1. orthorhombic ordered ZnSb0.5As0.5 [P2_12_12_1]: ML-r2SCAN+rVV10 CBM effective mass 0.186 m_0
2. orthorhombic VZnF7 [Imma]: ML-DFT-r2SCAN predicted bandgap 2.19 eV